Approximate values from a learned model for materials that may not exist.

| Crystal | Space group | Method | Result |
|---|---|---|---|
| Gd2HoBiSe3S3 | Cmcm | ML-r2SCAN meta-GGA | formation energy per atom including spin-orbit coupling -1.79 eV/atom |
| hafnium thallium antimonide Hf<sub>2</sub>TlSb<sub>3</sub> | #115 | ML-r2SCAN meta-GGA | lightness (L*) 72.6 |